Rough figures, taken from calculations and perturbed at random.

Entry for sample 19 of the contact of amorphous Ti0.50Si0.50 on silicon with Si replaced by Se at plane 2, site 1 (4 Si neighbours): approximate r2SCAN (Ansatz, on VASP's structure) segregation energy E_seg from the bulk = -2.0 eV.
The predicted segregation energy E_seg from the bulk for the Ga-on-Si substitution with 6 Ti and 3 Si neighbours in the film of the a-Ti0.50Si0.50-on-Si contact (site 5, sample 2), using approximate r2SCAN (VASP, unrelaxed, k points: 4), is -0.6 eV.
The predicted segregation energy E_seg from the bulk for S for Si in plane 1 (site 2, with 2 Ti and 3 Si as neighbours) at a contact of amorphous Ti0.50Si0.50 on Si, sample 13, using approximate r2SCAN (Ansatz, on VASP's structure), is -1.57 eV.
The approximate r2SCAN (VASP, relaxed, k points: 4, spin orbit: False) data give the segregation energy E_seg from the bulk for Sb for Si in plane 1 (site 1, with 1 Ni and 3 Si as neighbours) at a contact of amorphous Ni0.50Si0.50 on Si, sample 4 as about -0.98 eV.
Turning to the Sn-for-Si substitution in layer 2 of a-Ti0.50(Si,Ge)0.50/Si0.5Ge0.5 interface sample 13 (site 1, NN: 1 Ge + 3 Si), the approximate r2SCAN (VASP, relaxed, k points: 4, spin orbit: False) segregation energy E_seg from the bulk amounts to 0.1 eV.
We consider substitutional Sn on Si site 2 (2 Mo and 3 Si neighbors) in layer 1 of the a-Mo0.33Si0.67/Si interface (sample 1), for which the approximate HSE06+SOC segregation energy E_seg from the bulk is -0.6 eV.
[approximate r2SCAN (VASP, relaxed)] The segregation energy E_seg from the bulk for an atom of indium inserted among 4 Ti, 3 Ge and 3 Si neighbours in a void of the amorphous Ti0.50(Si,Ge)0.50 contact film on Si0.5Ge0.5 (sample no. 17, site no. 3) is -2.0 eV.
